Surrogate-model predictions

diamond cubic Si (space group Fd-3m), Al on Si's site next to Zn on Si's site / ML-estimated DFT-HSE06 (remark: shallow levels aren't counted) / transition level ε(0/−1) measured from the VBM 0.28 eV
m-ZrO2, Si–Se complex (Si_Zr–Se_O) / estimated DFT-HSE06 (remark: shallow levels aren't counted) / transition level ε(0/−2) measured from the VBM 5.05 eV
2H-WSe2 (space group P63/mmc, #194), Si–La complex (Si_Se–La_W) / estimated DFT-HSE06 (remark: shallow levels aren't counted) / transition level ε(+1/0) measured from the VBM 0.43 eV
monoclinic HfO2, Fe–C complex (Fe_Hf–C_O) / ML-estimated DFT-HSE06 (remark: shallow levels aren't counted) / transition level ε(−1/−3) measured from the VBM 3.75 eV
ordered Hf0.5Zr0.5O2 (space group Pc, #7), Ge–Ca complex (Ge_Zr–Ca_Zr), ordered alloy / estimated DFT-HSE06 (remark: shallow levels aren't counted) / transition level ε(0/−2) measured from the VBM 1.41 eV
zinc-blende AlAs (space group F-43m, #216), Si–S complex (Si_Al–S_As) / ML-estimated DFT-HSE06 (remark: shallow levels aren't counted) / transition level ε(+2/+1) measured from the VBM 1.6 eV
β-Si3N4 (space group P63/m), S on N's site next to interstitial N / ML-DFT-HSE06 (remark: shallow levels aren't counted) / transition level ε(0/−2) measured from the VBM 3.41 eV
monoclinic Ga2O3, Se–Mo complex (Se_O–Mo_Ga) / ML-DFT-HSE06 (remark: shallow levels aren't counted) / transition level ε(+1/0) measured from the VBM 3.08 eV